Ga2Se3(010) covered by TiSi2(021) [Cmcm]; ML-r2SCAN+rVV10 with HSE06 band edges (remark: this method failed a lab check); φ_Bn: 0.8 eV
BaZrO3(100) covered by MnAl(101), coincidence cell 2; ML-r2SCAN+rVV10 with HSE06 band edges (remark: this method failed a lab check); φ_Bn: 1.2 eV
CuInTe2(103) covered by Pt(111); ML-r2SCAN+rVV10 with HSE06 band edges (remark: this method failed a lab check); φ_Bn: 0.4 eV
Fm-3m ThGe(100) on C2/c Lu2SiO5(11-1); ML-r2SCAN+rVV10 with HSE06 band edges (remark: this method failed a lab check); φ_Bn: 1.9 eV
GaP(110) covered by Rh(111); ML-r2SCAN+rVV10 with HSE06 band edges (remark: this method failed a lab check); φ_Bn: 1.1 eV
Fd-3m LaRu2(110) on P4/nmm SrHBr(001); ML-r2SCAN+rVV10 with HSE06 band edges (remark: this method failed a lab check); φ_Bn: 1.1 eV
6H SiC(10-10) covered by CoSi(110); ML-r2SCAN+rVV10 with HSE06 band edges (remark: this method failed a lab check); φ_Bn: 1.5 eV
MoSe2(0001) covered by AcH2(111); ML-r2SCAN+rVV10 with HSE06 band edges (remark: this method failed a lab check); φ_Bn: 0.4 eV
PrOCl(001) covered by Ta2Ni(211); ML-r2SCAN+rVV10 with HSE06 band edges (remark: this method failed a lab check; 4f levels left out); φ_Bn: 1.7 eV
SrHfO3(010) covered by Ti(10-10), coincidence cell 3; ML-r2SCAN+rVV10 with HSE06 band edges (remark: this method failed a lab check); φ_Bn: 1.5 eV
InN(0001)A covered by Ti2AlN(0001); ML-r2SCAN+rVV10 with HSE06 band edges (remark: this method failed a lab check); φ_Bn: -0.4 eV
AgYTe2(001) covered by TmTl(110), coincidence cell 2; ML-r2SCAN+rVV10 with HSE06 band edges (remark: this method failed a lab check; 4f levels left out); φ_Bn: 0.3 eV
PtO2(100) covered by MoC(11-20); ML-r2SCAN+rVV10 with HSE06 band edges (remark: this method failed a lab check); φ_Bn: 0.9 eV
NdNbO4(110) covered by HfC(100); ML-r2SCAN+rVV10 with HSE06 band edges (remark: this method failed a lab check; 4f levels left out); φ_Bn: 2.0 eV
Cu2ZnSnS4(100) covered by MgAu(111); ML-r2SCAN+rVV10 with HSE06 band edges (remark: this method failed a lab check); φ_Bn: 0.5 eV
La2O2Te(101) covered by Ir3Ge7(110), coincidence cell 2; ML-r2SCAN+rVV10 with HSE06 band edges (remark: this method failed a lab check); φ_Bn: 1.9 eV
AlN(0001)A covered by IrSi(010), coincidence cell 3; ML-r2SCAN+rVV10 with HSE06 band edges (remark: this method failed a lab check); φ_Bn: 2.7 eV
CrI3(0001) covered by Co2Si(001); ML-r2SCAN+rVV10 with HSE06 band edges (remark: this method failed a lab check); φ_Bn: 0.6 eV
NaBr(100) covered by ThIr5(10-10); ML-r2SCAN+rVV10 with HSE06 band edges (remark: this method failed a lab check); φ_Bn: 1.9 eV
orthorhombic BaTiO3(100) covered by Mo(110); ML-r2SCAN+rVV10 with HSE06 band edges (remark: this method failed a lab check); φ_Bn: 0.3 eV
YScO3(100) covered by Pd20Te7(10-11); ML-r2SCAN+rVV10 with HSE06 band edges (remark: this method failed a lab check); φ_Bn: 3.3 eV
RbHgF3(100) covered by Ta(100); ML-r2SCAN+rVV10 with HSE06 band edges (remark: this method failed a lab check); φ_Bn: -0.2 eV
CaZn2As2(0001) covered by TaB2(10-12); ML-r2SCAN+rVV10 with HSE06 band edges (remark: this method failed a lab check); φ_Bn: 0.6 eV
Fm-3m Pd(100) on P42/nmc HfO2(001); ML-r2SCAN+rVV10 with HSE06 band edges (remark: this method failed a lab check); φ_Bn: 2.3 eV
YScO3(001) covered by FeCo(110), coincidence cell 2; ML-r2SCAN+rVV10 with HSE06 band edges (remark: this method failed a lab check); φ_Bn: 2.8 eV
hexagonal GaN(11-20) covered by CuAl(001); ML-r2SCAN+rVV10 with HSE06 band edges (remark: this method failed a lab check); φ_Bn: 1.0 eV
Bi2Se3(0001) covered by HfIr3(100); ML-r2SCAN+rVV10 with HSE06 band edges (remark: this method failed a lab check); φ_Bn: -0.6 eV
RbIO3(11-20) covered by Ta(111); ML-r2SCAN+rVV10 with HSE06 band edges (remark: this method failed a lab check); φ_Bn: 1.5 eV
ilmenite-type CaSnO3(01-12) covered by α-W(110); ML-r2SCAN+rVV10 with HSE06 band edges (remark: this method failed a lab check); φ_Bn: 0.7 eV
Mg3P2O8(011) covered by NdGa2(0001); ML-r2SCAN+rVV10 with HSE06 band edges (remark: this method failed a lab check; 4f levels left out); φ_Bn: 1.8 eV
Ag3PO4(100) covered by NiSi(001); ML-r2SCAN+rVV10 with HSE06 band edges (remark: this method failed a lab check); φ_Bn: 0.2 eV
SrZnF4(001) covered by LaRu2(111); ML-r2SCAN+rVV10 with HSE06 band edges (remark: this method failed a lab check); φ_Bn: 1.0 eV